Estimated by a model fitted to DFT

With ML-predicted HSE, we obtain for the Mg–Cu complex (Mg(Ga)–Cu(i)) in wurtzite GaN (space group #186) a binding energy Eb (Mg(Ga)[−] + Cu(i)[+] -> (Mg(Ga)–Cu(i))[0], > 0 is attractive) of 0.88 eV.